Machine-learning estimates for materials that may not exist (not simulated directly)

Calculations on rhombohedral Ni3BaO4 in R-3m, no. 166 with ML-HSE yield a predicted VBM–CBM gap of 2.88 eV.

With ML-HSE, we obtain for trigonal V3Ti2ScSe9 in P-3m1, no. 164 a predicted VBM–CBM gap of 0.20 eV.

Calculations on monoclinic C34H22S4 in C2/m, no. 12 with ML-HSE yield a predicted VBM–CBM gap of 1.16 eV.

With an ML model of an optimally tuned hybrid with spin-orbit coupling, we obtain for K4S5O12 in P-3m1 a predicted VBM–CBM gap of 7.35 eV.

Calculations on orthorhombic SnZr4C2 in Cmcm, no. 63 with ML-HSE yield a predicted VBM–CBM gap of 0.00 eV.

Calculations on K2Si3B2O10 in P-1 with ML-HSE yield a predicted VBM–CBM gap of 7.20 eV.

With ML-HSE, we obtain for trigonal Cd2BiSe3 in P-3m1, no. 164 a predicted VBM–CBM gap of 0.00 eV.

Calculations on trigonal Cd5Mg5P2N3Cl5 in P-3m1, no. 164 with ML-HSE yield a predicted VBM–CBM gap of 1.95 eV.

Calculations on monoclinic KSbS in P21/m, no. 11 with ML-HSE yield a predicted VBM–CBM gap of 0.85 eV.

With ML-DD-r²SCANH with spin-orbit coupling, we obtain for YSb2O4Br in P4/mmm a predicted VBM–CBM gap of 2.05 eV.

Calculations on tetragonal Bi2Ag2Te3S in I-4, no. 82 with ML-HSE yield a predicted VBM–CBM gap of 0.73 eV.

Calculations on tetragonal YbSr4F10 in I4/mmm, no. 139 with ML-HSE yield a predicted VBM–CBM gap of 1.93 eV.

Calculations on orthorhombic Zr17MnS36 in Amm2, no. 38 with ML-HSE06+D3 yield a predicted VBM–CBM gap of 0.51 eV.

Calculations on Mg3CdSe4 in P-43m with ML-DD-r²SCANH with spin-orbit coupling yield a predicted VBM–CBM gap of 3.75 eV.

With ML-HSE, we obtain for orthorhombic As4S3 in Pnma, no. 62 a predicted VBM–CBM gap of 2.81 eV.

With ML-HSE, we obtain for monoclinic PdZn5Cs4S8 in C2, no. 5 a predicted VBM–CBM gap of 2.42 eV.

With ML-HSE, we obtain for rhombohedral Na3B3RuO8 in R-3m, no. 166 a predicted VBM–CBM gap of 2.28 eV.

Calculations on K3PdH5 in P1 with ML-HSE yield a predicted VBM–CBM gap of 3.73 eV.

With ML-HSE, we obtain for monoclinic Ta6O13 in C2/m, no. 12 a predicted VBM–CBM gap of 0.32 eV.

With ML-evGW0, we obtain for cubic NpRa2NaO6 in Fm-3m, no. 225 a predicted VBM–CBM gap of 3.99 eV.

Calculations on LiAgZn2F6 in C2/c with ML-HSE yield a predicted VBM–CBM gap of 3.99 eV.

With ML-HSE, we obtain for orthorhombic In2CaO4 in Cmcm, no. 63 a predicted VBM–CBM gap of 3.29 eV.

Calculations on hexagonal TbK3Si2O7 in P63/mcm, no. 193 with ML-HSE (remark: 4f levels left out) yield a predicted VBM–CBM gap of 5.33 eV.

With ML-HSE, we obtain for monoclinic Cd3NaK4Cl12 in P2/m, no. 10 a predicted VBM–CBM gap of 0.00 eV.

Calculations on triclinic Bi2NbK2Se3O16 in P-1, no. 2 with ML-HSE yield a predicted VBM–CBM gap of 1.72 eV.

With ML-HSE, we obtain for monoclinic MoCaRbO4F in C2/c, no. 15 a predicted VBM–CBM gap of 5.89 eV.

With ML-HSE, we obtain for monoclinic VCoFrBr6 in C2, no. 5 a predicted VBM–CBM gap of 2.65 eV.

Calculations on monoclinic Te10AsAtIr4Pb2 in P2, no. 3 with ML-HSE yield a predicted VBM–CBM gap of 0.22 eV.

With ML-HSE, we obtain for Li3Cu4Si3Ir2 in Amm2 a predicted VBM–CBM gap of 0.00 eV.

With ML-DD-r²SCANH with spin-orbit coupling, we obtain for PbGeO4 in I-4 a predicted VBM–CBM gap of 4.53 eV.

With ML-HSE, we obtain for triclinic Sr(OH)Cl·4H2O in P-1, no. 2 a predicted VBM–CBM gap of 6.50 eV.

With ML-HSE, we obtain for CaGdAgTe3 in Cmcm a predicted VBM–CBM gap of 1.43 eV.